Task: estimate the ML-DFT-PBEsol result for BiCu6O8 in Cmcm.
Answer: phonon-limited resistivity at 300 K 50 μΩ cm

Task: estimate the ML-DFT-r2SCAN result for RhIrB2 in Pmma.
Answer: plasma frequency 5.22 eV